According to ML-r²SCAN, Sr3Al3Si2SbO14 [P4/nmm, #129] has a hole effective mass mp* of 3.9 m_0.